A fitted model's guesses for known or invented materials (not first-principles results):

| formula | symmetry | theory | bulk modulus B [GPa] |
|---|---|---|---|
| Ba<sub>2</sub>Pt<sub>5</sub>Ge<sub>4</sub> | Cmce | ML-r²SCAN | 102 |
| Mg<sub>6</sub>In<sub>5</sub>Al | Immm | ML-r²SCAN | 49.3 |
| N4Te3 | R3m | ML-r2SCAN+rVV10 | 31.9 |
| CoTeO<sub>4</sub>·5H<sub>2</sub>O | P-1 | ML-r2SCAN+rVV10 | 43.9 |
| Ca5Sb2S2 | Cmce | ML-r2SCAN+rVV10 | 47.0 |
| C<sub>11</sub>H<sub>11</sub>LaNO<sub>7</sub> | P-1 | ML-r2SCAN+rVV10 | 24.4 |
| LaCeCN | P4/nmm | ML-r²SCAN | 118 |
| Nb<sub>14</sub>Pd<sub>7</sub>Mo<sub>8</sub>Se<sub>8</sub>S<sub>32</sub> | R3m | ML-PBEsol | 73 |